Zn2Ni6Y3 (No. 229), Zn–Ni exchange defect, charge: 0 by ML-r2SCAN => swap energy ΔE_swap for two nearby atoms 0.70 eV
InSbS3(001) with an aluminum antimonide (110) overlayer by ML-r2SCAN+rVV10 with HSE06 band edges => VBM of AlSb relative to InSbS3 1.47 eV
NiBeP (F-43m) by ML-PBEsol => incompressibility 160 GPa
a-Te48As29Ge23 by ML-r2SCAN with HSE06's shift (remark: a learned potential made the glass; this method failed a lab check) => estimated E_Tauc 0.64 eV
amorphous Sb11Si4Se81Te4 by ML-r2SCAN+rVV10 (remark: a learned potential made the glass) => Young's modulus 14.1 GPa
Ga2Zr4SeCl3(0001) surface (No. 164) by ML-r2SCAN => WF 4.21 eV
BeCu/gallium nitride (0001) by ML-r2SCAN with HSE06 band edges (remark: this method failed a lab check) => electron barrier height 0.50 eV
NiIrBa6 (No. 148) by ML-r2SCAN => ωp 1.91 eV
Tl7LiPb8O12 (P1) by ML-r2SCAN => formation energy from the elements -1.04 eV per atom
FeNi2Si3 (P212121), (103) surface by ML-r2SCAN => WF 4.86 eV
gadolinium vanadate (100) with a KPrS2(0001) overlayer by ML-r2SCAN+rVV10 with HSE06 band edges (remark: 4f levels left out) => VBM of KPrS2 relative to GdVO4 3.91 eV
Mg6SbGe2(001) surface (No. 71) by ML-r2SCAN+rVV10 => surface energy 0.76 J m⁻²
ZnTe/MgSe0.8125Te0.1875 on ZnTe(001) by ML-HSE06 + spin-orbit coupling (remark: this method failed a lab check) => VBM of ZnTe relative to MgSe0.8125Te0.1875 1.26 eV
SnNa4O4 (No. 2), O_i defect, at the defect's most favorable μ limit by ML-r2SCAN with HSE06 band edges (remark: further charges may be stable) => formation energy (EF = Eg/2) 1.81 eV
Re2O7 (No. 11), H_O defect by ML-HSE06 (remark: further charges may be stable) => acceptor level (0/-) above Ev 3.89 eV
P4PdRu2PbO16 (No. 5) by ML-r2SCAN => mh* 6.9 m0